Estimates, from a fitted model

Columns: ML-estimated mean atomic volume [Å³]; ML-estimated bulk modulus K [GPa]
Eu0.9Ba0.1O: 17.5 102
Tl2S3: 26 23.9
AuC6Cl3H7OP: 14.1 9.1
Pb6Sb2Si3S12Se3: 25 30.3
Pnma TlZnSb: 26 34.5
Cmcm Ba4AgSmO6: 19.1 82
MgGaH4O2F5: 9.6 44.2
K2SmSc3Se4O15: 15.7 45.7
SrLaMgTaO6: 12.8 145
PrCu3Se2ClO8: 14.7 62
Na5Li2EuF10: 12.5 47.0
Pb2B3H7C6O6: 11.7 18.3
SmOs2: 18.3 202
Ni3C9F22: 13.4 12.8
Rb2Si2Hg3S8: 26 23.6
HoSi5Sn: 21 84
Ni2C: 9.2 218
MgH2SeO5: 10.6 47.9
Tb0.92Y0.08AsO4: 13.3 136
Sc2Ti6Se3O12: 13.7 112
MnAlP2Cl4: 24 17.7
Fe2As3H3O9: 12.2 44.1
Immm Cs2PdSe2: 33 28.4
SmSnB4: 12.2 145